Formula; Symmetry; Functional; Result
La2SnBi5; Cmmm; ML-r2SCAN+rVV10; reflectance (633 nm) 67.2 %
Li2Ir(OH)6; P21/m; ML-r2SCAN+rVV10; Young's modulus 66 GPa